Estimated by a model fitted to DFT

Calculations on the Nb3Te(111) (Pm-3n)/NbAu2(10-10) (P6/mmm) interface with ML-predicted r2SCAN+rVV10 yield a work of separation of 4.6 J/m².